Surrogate-model predictions

{"compound": "cadmium fluoride (110) deposited on ScPdSb(110)", "method": "ML-estimated r2SCAN+rVV10", "ideal work of separation [J/m2]": 1.73}
{"compound": "silicon(100) deposited on cubic carbon(100)", "method": "ML-estimated r2SCAN+rVV10", "ideal work of separation [J/m2]": 4.54}